Fe3(TaO4)2·4H2O [P21/c, monoclinic] / ML-HSE06 / predicted electronic band gap 2.93 eV
As2 Cd1 K6 Se1 [R-3m, rhombohedral] / ML-HSE06 / predicted electronic band gap 1.44 eV
Al1 As4 Ge2 Li1 [I-4, tetragonal] / an ML model of an optimally tuned hybrid with spin-orbit coupling / predicted electronic band gap 1.42 eV
Ra2YOsO6 [Fm-3m] / ML-HSE06 / predicted electronic band gap 1.94 eV
Mg3Fe2P2 [Cmcm] / ML-HSE06 / predicted electronic band gap 0.00 eV
Cl1 Pd1 Rh1 Ti2 [P4/mmm, tetragonal] / ML-HSE06 / predicted electronic band gap 0.00 eV
Ra4Tc3OF18 [C2221] / ML-DD-RSH-CAM with spin-orbit coupling / predicted electronic band gap 6.64 eV
Rb3KTe2 [P-4m2] / ML-HSE06 / predicted electronic band gap 2.67 eV
Br7 I12 In2 K5 [P-1, triclinic] / ML-HSE06 / predicted electronic band gap 2.20 eV
Au1 Br4 K1 [P21/c, monoclinic] / ML-HSE06 / predicted electronic band gap 2.13 eV
B2 Ca1 O6 Pb1 [P3, trigonal] / ML-HSE06 / predicted electronic band gap 3.18 eV
Be1 O5 Si1 Th1 [P21/c, monoclinic] / ML-HSE06 / predicted electronic band gap 6.72 eV